# Estimates from a network trained on simulations for known or invented materials

When the (213) facet of HfZr3Se2S6 (I4/mcm) (from the bulk band edges) is calculated with ML-HSE06 hybrid DFT, the E_vac − E_VBM is 6.31 eV. We ran ML-r2SCAN meta-GGA on the (110) facet of Li2S (Fm-3m) (from the bulk band edges) and found that its E_vac − E_VBM is 5.60 eV. When the (110) facet of Cd5Ir2O10 (C2221) (from the bulk band edges) is calculated with ML-HSE06 hybrid DFT, the E_vac − E_VBM is 5.85 eV. When the (100) facet of Cu2BeSiPo2S2 (C2) (from the bulk band edges) is calculated with ML-HSE06 hybrid DFT, the E_vac − E_VBM is 4.73 eV. When the (130) surface of Mn9Al2BO15 (Pbam) (from the bulk band edges) is calculated with ML-r²SCAN+U, the E_vac − E_VBM is 4.60 eV. We ran ML-HSE06 hybrid DFT on the (10-10) facet of YIn7Cu2Te13 (P3) (from the bulk band edges) and found that its E_vac − E_VBM is 5.44 eV. We ran ML-HSE06 hybrid DFT on the (10-10) surface of NiGdZn3GaO7 (P63mc) (from the bulk band edges) and found that its E_vac − E_VBM is 6.49 eV. When the (1-11) facet of DyUVCO7 (P-1) (from the bulk band edges) is calculated with ML-r²SCAN+U (remark: 4f levels left out), the E_vac − E_VBM is 4.99 eV. We ran ML-r2SCAN meta-GGA on the (111) surface of LiNaSe (Fddd) (from the bulk band edges) and found that its E_vac − E_VBM is 4.45 eV. When the (010) facet of TiGeO4 (Cmmm) (from the bulk band edges) is calculated with ML-r2SCAN meta-GGA, the E_vac − E_VBM is 7.78 eV. We ran ML-HSE06 hybrid DFT on the (001) facet of Ca2Ga2(Al2O5)(AlO3)2 (Fmmm) (from the bulk band edges) and found that its E_vac − E_VBM is 7.37 eV. We ran ML-r2SCAN meta-GGA on the (2-1-14) surface of Ga2Se3 (P-31c) (from the bulk band edges) and found that its E_vac − E_VBM is 5.91 eV.